Surrogate-model predictions

ML-estimated r2SCAN+rVV10 predicts that P63/mmc Ho(0001) on Cmcm YGe(010) has a work of separation (WoS) of 2.41 J m-2.
ML-estimated r2SCAN+rVV10 predicts that the interface between CuPd (110) and fluorite-type PbF$_2$ (110) (remark: this method failed a lab check: a work of adhesion's change between two substrates) has an interfacial cleavage energy of 0.73 J m-2.
ML-estimated r2SCAN+rVV10 gives a film of P4$_1$32 Mo$_3$Al$_2$C (110) on F$\bar{4}$3m GaP (110) (remark: this method failed a lab check: work of separation) a work of separation (WoS) of 2.23 J m-2.
ML-estimated r2SCAN+rVV10 gives a film of I4/mmm SrGa$_4$ (112) on Pm$\bar{3}$m FeRh (110) a work of separation (WoS) of 2.43 J m-2.
ML-estimated r2SCAN+rVV10 gives the interface between Al (111) and orthorhombic perovskite-type CaZrO$_3$ (001) (remark: this method failed a lab check: a work of adhesion's change between two substrates) an interfacial cleavage energy of 1.16 J m-2.
ML-estimated r2SCAN+rVV10 gives a film of P6$_3$/mmc PtSn (10$\bar{1}$0) on I4/mmm Pt$_2$Si (112) a work of separation (WoS) of 2.43 J m-2.
ML-estimated r2SCAN+rVV10 predicts that Fm-3m NiSi2(110) on P4/nmm LaCuOS(001) (remark: this method failed a lab check: work of separation) has a work of separation (WoS) of 1.52 J m-2.
ML-estimated r2SCAN+rVV10 predicts that Pm-3m ScPt(110) on P4/mmm PdHg(101) has a work of separation (WoS) of 2.36 J m-2.